Note: every value here is a machine-learned estimate of the named method's result; none was calculated or measured. Some random noise has been added.

Estimated E_bind for neutral defects (isolated defects minus complex) for F on Si's site next to Na on Si's site in diamond cubic Si (Fd-3m) (estimated DFT-HSE06): about 3.7 eV.
The estimated DFT-HSE06 number for the binding energy (positive if they attract) (between neutral defects) of the cobalt-sulfur pair (Coᵢ–S_Si) in zinc-blende SiGe (compositionally ordered alloy) is 1.47 eV.
Our estimated DFT-HSE06 estimate of the binding energy (positive if they attract) (between neutral defects) for In on Ge's site next to Sb on Ge's site in zinc-blende SiGe (F-43m, an ordered alloy) is 1.4 eV.
Property: binding energy E_b for neutral pair from neutral constituents (> 0 is attractive); system: As on Ge's site next to Zr on Ge's site in zinc-blende SiGe (F-43m, an ordered alloy); estimated DFT-HSE06 value: about 0.6 eV.
If you need the binding energy of the complex (> 0 is attractive) for neutral defects for the Cu_Ge-Si_Ge complex in Ge, estimated DFT-HSE06 gives about 0.47 eV.
With the estimated DFT-HSE06 functional, the pair binding energy (positive if bound) for neutral pair from neutral constituents for the Sc interstitial adjacent to the Ta interstitial in zinc-blende SiGe (chemically ordered alloy) works out to about 1.52 eV.
Modelling Ag on Si's site next to interstitial Li in zinc-blende SiGe (F-43m, an ordered alloy) with estimated DFT-HSE06, one finds that the pair binding energy for neutral defects (isolated defects minus complex) is about 1.37 eV.
Note that the estimated DFT-HSE06 pairing energy (neutral pair from neutral constituents, energy cost of separating the pair) for a Li–O defect pair (Li_Si–Oᵢ) in zinc-blende Si₀.₅Ge₀.₅ (F4̄3m, No. 216, ordered alloy structure) is about 1.2 eV.
Our estimated DFT-HSE06 estimate of the interstitial detachment energy (cost of moving the added interstitial far from the cluster, all species neutral) for a vacant site bordered by one Ga in substitutional positions in Si after capturing Ag at an interstitial site is 4.01 eV.
Density functional theory with estimated DFT-HSE06 puts the E_bind (> 0 is attractive) for neutral defects for a Sb(Si)-Sr(Ge) pair in zinc-blende SiGe (F4̄3m, No. 216, alloy in an ordered configuration) at 1.81 eV.
In the estimated DFT-HSE06 description of the cadmium–bismuth complex (CdSi–BiSi) in zinc-blende Si0.5Ge0.5 (ordered arrangement of the alloy atoms), the binding energy Eb for neutral defects (energy released on pairing) is 1.09 eV.
Our estimated DFT-HSE06 estimate of the binding energy of the complex for neutral defects (> 0 is attractive) for a vacancy of Si next to Li on Si's site in zinc-blende SiGe (F-43m, an ordered alloy) is about 1.6 eV.
